K2Pt(CN)4Cl2 (P21/c); ML-r2SCAN; speed of sound (transverse waves) 1.5 km/s
TmCoGa2 (Cmcm); ML-r2SCAN; speed of sound (transverse waves) 2.2 km/s
La2SnAl5 (Amm2); ML-r2SCAN; speed of sound (transverse waves) 2.9 km/s
Co3Au2Ga8 (Cmmm); ML-r2SCAN; speed of sound (transverse waves) 2.2 km/s
NaInF6 (R-3); ML-r2SCAN; speed of sound (transverse waves) 1.7 km/s
Mn2Se3 (Cc); ML-r2SCAN; speed of sound (transverse waves) 2.0 km/s
SrCa2PdTe4 (P2/m); ML-r2SCAN+rVV10; speed of sound (transverse waves) 2.0 km/s
CaAu3Al7 (R-3c); ML-r2SCAN; speed of sound (transverse waves) 2.7 km/s
MoIr2Al (I-4m2); ML-r2SCAN; speed of sound (transverse waves) 3.0 km/s
Ti3Co2NiIr7Ru (P4/mmm); ML-r2SCAN; speed of sound (transverse waves) 3.0 km/s
TiNb3B2C2 (Amm2); ML-r2SCAN; speed of sound (transverse waves) 5.3 km/s
BaLaON (R3m); ML-r2SCAN; speed of sound (transverse waves) 2.4 km/s
DyLuZn2Ga2 (P3m1); ML-r2SCAN; speed of sound (transverse waves) 2.8 km/s
Ba2InReO6 (Fm-3m); ML-r2SCAN; speed of sound (transverse waves) 2.9 km/s
CaTi3Au4 (P4/mmm); ML-r2SCAN; speed of sound (transverse waves) 1.9 km/s
Ca5ZnAg9Ge2 (P4mm); ML-r2SCAN; speed of sound (transverse waves) 1.8 km/s